# Estimates from a network trained on simulations for possibly hypothetical materials (not simulated directly)

ML-r2SCAN meta-GGA run on Au₈FeCa₂ (P4/mmm) finished: imaginary dielectric function ε_2 (interband only) at 5 eV = 5.5